{"compound": "AlIr2S4", "space_group": "C2/m", "system": "(100) facet", "method": "ML-RPBE", "ΔE_N (RPBE) [eV]": 0.77}